Surrogate-model predictions

ML-estimated r2SCAN+rVV10 gives Pm-3m TmAu(111) on P4/mmm TaRu(110) a work per unit area to separate the interface into two free surfaces of 3.27 J m-2.

ML-estimated r2SCAN+rVV10 gives Pm-3m LaPb3(100) on P6422 TaSi2(10-11) a work per unit area to separate the interface into two free surfaces of 1.92 J m-2.

ML-estimated r2SCAN+rVV10 predicts that Fm-3m CdF2(111) on F-43m GaN(110) has a work per unit area to separate the interface into two free surfaces of 1.58 J m-2.

ML-estimated r2SCAN+rVV10 predicts that Ni₂Si(101) on BaMg₂As₂(0001) (remark: this method failed a lab check: work of separation) has a work per unit area to separate the interface into two free surfaces of 1.63 J m-2.

ML-estimated r2SCAN+rVV10 predicts that PdTe(101̄0) on Ta₂Ni(110) has a work per unit area to separate the interface into two free surfaces of 3.33 J m-2.

ML-estimated r2SCAN+rVV10 gives hexagonal MoS₂(0001) on CuBSe₂(101) a work per unit area to separate the interface into two free surfaces of 0.41 J m-2.

ML-estimated r2SCAN+rVV10 gives ScAl₃(111) on TmIn₃(111) a work per unit area to separate the interface into two free surfaces of 1.88 J m-2.

ML-estimated r2SCAN+rVV10 predicts that Fm-3m GdSb(100) on I4/mmm BaO2(110) (remark: this method failed a lab check: work of separation) has a work per unit area to separate the interface into two free surfaces of 1.48 J m-2.

ML-estimated r2SCAN+rVV10 gives the Pt-ended PtCoO₂(0001) (delafossite structure)/Ti(0001) interface (remark: this method has passed no lab check, and failed one on pairs that react) a reversible work per unit area to separate the interface into two free surfaces of 7.88 J m-2.

ML-estimated r2SCAN+rVV10 gives AlB2-type YSi₂(112̄0) on Mo₃Ga(111) a work per unit area to separate the interface into two free surfaces of 3.72 J m-2.

ML-estimated r2SCAN+rVV10 predicts that Na(110) on AlInAs₂(112) [zincblende (110)] (remark: this method failed a lab check: work of separation) has a work per unit area to separate the interface into two free surfaces of 1.02 J m-2.

ML-estimated r2SCAN+rVV10 gives Ar(110) on GeSb₂Te₄(0001) a work per unit area to separate the interface into two free surfaces of 0.13 J m-2.